Predictions of a model fitted to DFT for possibly hypothetical materials

Calculations on a (110) slab of Cd2SnSiAs4 (I-4) with ML-r2SCAN+rVV10 yield a surface energy σ of 0.77 J/m2. Calculations on the (10-14) surface of Ca3P2 (R-3c) with ML-r2SCAN yield a surface energy σ of 0.75 J/m2. Calculations on a (20-1) slab of Y4MnN (yttrium manganese nitride) (C2/m) with ML-r2SCAN yield a surface energy σ of 1.00 J/m2. Calculations on a (110) slab of FeTi3P4 (iron titanium phosphide) (Pm-3m) with ML-r2SCAN yield a surface energy σ of 1.24 J/m2. With ML-r2SCAN, we obtain for a (115) slab of Sm2Ta3Rh15 intermetallic (P4/mmm) a surface energy σ of 2.18 J/m2. With ML-r2SCAN, we obtain for the (102) surface of RhPd6Au (P4/mmm) a surface energy σ of 1.63 J/m2. With ML-r2SCAN+rVV10, we obtain for a (110) slab of BaCdSb2 (barium cadmium antimonide) (I4/mmm) a surface energy σ of 0.63 J/m2. Calculations on the (21-31) surface of AgZn3GaS5 (R3m) with ML-r2SCAN yield a surface energy σ of 0.49 J/m2. Calculations on the (21-31) surface of YNi5 (P6/mmm) with ML-r2SCAN yield a surface energy σ of 2.18 J/m2. Calculations on a (10-14) slab of Ba4V2O9 (barium vanadium oxide) (P-3c1) with ML-r2SCAN yield a surface energy σ of 0.46 J/m2. With ML-r2SCAN, we obtain for a (001) slab of YSc3S6 (yttrium scandium sulfide) (P21/m) a surface energy σ of 0.76 J/m2. With ML-r2SCAN+D4, we obtain for a (021) slab of Rb4Ca3Zn6Se11 (rubidium calcium zinc selenide) (Cmcm) a surface energy σ of 0.45 J/m2. With ML-r2SCAN, we obtain for a (111) slab of Bi2MnGa intermetallic (Fm-3m) a surface energy σ of 0.33 J/m2. With ML-r2SCAN, we obtain for a (01-12) slab of Er5Al7B49Pt3 (P3m1) a surface energy σ of 2.15 J/m2. With ML-r2SCAN, we obtain for a (11-2) slab of PdMg5O6 (palladium magnesium oxide) (C2/m) a surface energy σ of 1.08 J/m2. Calculations on the (132) surface of Ni3Ge2 (Cmcm) with ML-r2SCAN+rVV10 yield a surface energy σ of 1.83 J/m2. Calculations on a (31-1) slab of Ta2Te2O11 (C2/m) with ML-r2SCAN+rVV10 yield a surface energy σ of 1.33 J/m2. Calculations on a (110) slab of UHg4O8 (uranium mercury oxide) (C2/c) with ML-r2SCAN yield a surface energy σ of 0.35 J/m2. Calculations on a (010) slab of Ca5(BO3)3F (Cm) with ML-r2SCAN yield a surface energy σ of 1.06 J/m2. With ML-r2SCAN, we obtain for the (111) surface of Fe2Co (Amm2) a surface energy σ of 2.76 J/m2. Calculations on a (301) slab of ScPd2Al4 intermetallic (I4/mmm) with ML-r2SCAN yield a surface energy σ of 1.55 J/m2. With ML-r2SCAN, we obtain for a (41-50) slab of Ca3Hg4 intermetallic (R-3) a surface energy σ of 0.66 J/m2. With ML-r2SCAN, we obtain for a (010) slab of La6Nb2Ga19Pd4 intermetallic (C2/m) a surface energy σ of 1.15 J/m2. Calculations on a (010) slab of Mg4ZrN4 (magnesium zirconium nitride) (P-1) with ML-r2SCAN+rVV10 yield a surface energy σ of 1.59 J/m2. Calculations on a (31-2) slab of Mg2Ba5 intermetallic (C2/c) with ML-r2SCAN yield a surface energy σ of 0.37 J/m2. Calculations on a (100) slab of Al2Sr5 intermetallic (C2/c) with ML-r2SCAN yield a surface energy σ of 0.49 J/m2. With ML-r2SCAN, we obtain for a (11-20) slab of Tm (P63/mmc) a surface energy σ of 1.17 J/m2. With ML-r2SCAN, we obtain for the (130) surface of YGeAs (Cmcm) a surface energy σ of 0.87 J/m2. With ML-r2SCAN+rVV10, we obtain for a (10-1) slab of AuAlSe2 (gold aluminum selenide) (P21/m) a surface energy σ of 0.29 J/m2. Calculations on a (001) slab of Nd2Tb4O9 (neodymium terbium oxide) (Pm) with ML-r2SCAN yield a surface energy σ of 1.15 J/m2. With ML-r2SCAN, we obtain for a (001) slab of TlAgHg14S16 (thallium silver mercury sulfide) (P-4m2) a surface energy σ of 0.19 J/m2. Calculations on a (100) slab of Pd2Cu11Zn7 intermetallic (P4/mmm) with ML-r2SCAN yield a surface energy σ of 1.51 J/m2.